Estimated by a model fitted to DFT

Calculations on a WC-type MoP(10-10)/cubic CsPbCl₃(100) junction with ML-r2SCAN+rVV10 (remark: this method failed a lab check: work of separation) yield an interface separation energy of 0.5 J/m2.
Calculations on a hexagonal MgB₂(10-11)/hcp Er(0001) junction with ML-r2SCAN+rVV10 yield an interface separation energy of 3 J/m2.
Calculations on W(110) on NiSi2(110) (fluorite structure) with ML-r2SCAN+rVV10 (remark: this method has passed no lab check, and failed one on pairs that react) yield a work of interfacial separation per unit area of 4.4 J/m2.
With ML-r2SCAN+rVV10, we obtain for a monoclinic TiS₃(10-1)/cubic Si(111) junction an interface separation energy of 1.7 J/m2.
With ML-r2SCAN+rVV10, we obtain for R-3m Ca2PI(10-14) on C2/c Li3TaO4(001) an interface separation energy of 0.9 J/m2.
With ML-r2SCAN+rVV10, we obtain for C2 Ni5Ge3(110) on Pnma NiGe(101) an interface separation energy of 2.8 J/m2.
With ML-r2SCAN+rVV10, we obtain for I4/mmm La2O2Te(101) on Pnma BaCl2(001) an interface separation energy of 0.5 J/m2.
With ML-r2SCAN+rVV10, we obtain for a hexagonal AuSn(0001)/cubic LaAlO₃(110) junction (remark: this method failed a lab check: work of separation) an interface separation energy of 0.9 J/m2.
Calculations on a Chevrel-phase Mo₃Te₄(01-12)/cubic LuPd(100) junction with ML-r2SCAN+rVV10 yield an interface separation energy of 1.9 J/m2.
With ML-r2SCAN+rVV10, we obtain for an orthorhombic Ti₃B₄(001)/orthorhombic Ba₂ZnSb₂(010) junction (remark: this method failed a lab check: work of separation) an interface separation energy of 1.1 J/m2.
With ML-r2SCAN+rVV10, we obtain for Pd(111) on SiO2(111) (α-cristobalite structure) (remark: this method failed a lab check: a work of adhesion's change between two substrates) a work of interfacial separation per unit area of 0.8 J/m2.
With ML-r2SCAN+rVV10, we obtain for P6/mmm AlB2(0001) on Pm-3m YB6(111) an interface separation energy of 3.1 J/m2.
With ML-r2SCAN+rVV10, we obtain for a cubic Mo₃Ge(110)/fcc Al(111) junction an interface separation energy of 4.4 J/m2.
Calculations on a CsCl-type SmRh(111)/trigonal Ti₆O(0001) junction with ML-r2SCAN+rVV10 yield an interface separation energy of 4.1 J/m2.
Calculations on a tetragonal MnIr(110)/tetragonal Ir₃Si(001) junction with ML-r2SCAN+rVV10 yield an interface separation energy of 5.9 J/m2.
Calculations on a tetragonal Co₂B(211)/orthorhombic IrGe(001) junction with ML-r2SCAN+rVV10 yield an interface separation energy of 3.3 J/m2.
With ML-r2SCAN+rVV10, we obtain for a hexagonal MoN(10-10)/orthorhombic Cr₃C₂(001) junction an interface separation energy of 5.9 J/m2.
With ML-r2SCAN+rVV10, we obtain for Pbam Y4C5(110) on Pm-3m RuAl(110) an interface separation energy of 3 J/m2.
With ML-r2SCAN+rVV10, we obtain for an orthorhombic NbB(111)/hexagonal Zr₃Al₃C₅(0001) junction an interface separation energy of 3.3 J/m2.
Calculations on P63mc BeO(0001)A on F-43m CdTe(111)B with ML-r2SCAN+rVV10 yield an interface separation energy of 0.7 J/m2.
With ML-r2SCAN+rVV10, we obtain for a cubic Nb₃Al₂C(110)/cubic SrHg(110) junction an interface separation energy of 2 J/m2.
With ML-r2SCAN+rVV10, we obtain for a rhombohedral PdCoO₂(0001)/rhombohedral Sr₂NI(10-14) junction (remark: this method failed a lab check: work of separation) an interface separation energy of 2 J/m2.
Calculations on a monoclinic NbTe₂(20-1)/hexagonal LaCu₂(0001) junction with ML-r2SCAN+rVV10 yield an interface separation energy of 1.7 J/m2.
With ML-r2SCAN+rVV10, we obtain for a hexagonal ZrB₂(10-11)/monoclinic TaSe₃(001) junction an interface separation energy of 1.6 J/m2.
With ML-r2SCAN+rVV10, we obtain for the interface between Cr(110) and CuAl2-type W₂B(101) (remark: this method has passed no lab check, and failed one on pairs that react) a work of interfacial separation per unit area of 4.6 J/m2.
Calculations on a cubic CoSi(111)/4H SiC(0001)B junction with ML-r2SCAN+rVV10 (remark: this method failed a lab check: work of separation) yield an interface separation energy of 4 J/m2.
Calculations on a cubic ScAs(100)/hexagonal WC(10-11) junction with ML-r2SCAN+rVV10 yield an interface separation energy of 3 J/m2.
Calculations on Cmmm Ta5B6(010) on Imma BaPbO3(121) with ML-r2SCAN+rVV10 (remark: this method failed a lab check: work of separation) yield an interface separation energy of 3.2 J/m2.
Calculations on a cubic SiGe(110)/orthorhombic Ca₃SiO(100) junction with ML-r2SCAN+rVV10 yield an interface separation energy of 1.6 J/m2.
Calculations on the interface between Zr(0001) and ruthenium diboride-type RuB₂(210) with ML-r2SCAN+rVV10 (remark: this method has passed no lab check, and failed one on pairs that react) yield a work of interfacial separation per unit area of 4.7 J/m2.
With ML-r2SCAN+rVV10, we obtain for a cubic LaRu₂(100)/cubic ScPt₃(100) junction an interface separation energy of 4 J/m2.
With ML-r2SCAN+rVV10, we obtain for a cubic ZnS(111)A/trigonal CaI₂(0001) junction an interface separation energy of 0.2 J/m2.